All results below come from a machine-learned surrogate that estimates what the named method would give; none is a calculation or measurement. Some random noise has been added.

The estimated DFT-HSE06 value of the complex binding energy for neutral pair from neutral constituents (positive = bound) for the vacancy-Mn pair (V_{Si}–Mn_{i}) in zinc-blende SiGe (ordered alloy phase) is 2.80 eV.
Estimated DFT-r2SCAN predicts the dopant segregation energy for aluminum at an interstitial site at the plane of contact between BaGe and Si(100) (remark: an idealized interface) to be -2.0 eV.
In the case of lithium at an interstitial site trapped by a complex of one vacancy and two Al on adjoining lattice sites in Si-I, the neutral-interstitial binding energy from estimated DFT-HSE06 is 1.1 eV.
The estimated DFT-r2SCAN interface segregation energy for ErSi (CrB type) on Ge(110) with an extra palladium atom between lattice sites at the interface (remark: an idealized interface) is -1.74 eV.
In the estimated DFT-HSE06 description of nitrogen replacing oxygen neighboring the vanadium interstitial in rutile (titanium dioxide), the complex binding energy (neutral pair from neutral constituents, positive = bound) is 3.0 eV.
For the relaxed work of adhesion for a layer of Bi(0001) on a substrate of NiGe(011) (MnP type) with 0.75 ML of nitrogen sandwiched between them (remark: this method has passed no lab check, and failed one on pairs that react), the estimated r2SCAN+rVV10 value is about 1.0 J m⁻².
We report the estimated DFT-HSE06 interstitial binding energy (relative to the existing neutral cluster and a distant neutral interstitial, positive if bound) for the complex formed when an interstitial tantalum atom joins a vacancy decorated with three Sn on adjacent substitutional sites in Ge as about 2.7 eV.
[estimated DFT-HSE06] The overall binding energy for a monovacancy with two Bi and one Mg substituted in its first shell in germanium (Ge) (remark: all defects neutral) is 4.87 eV.
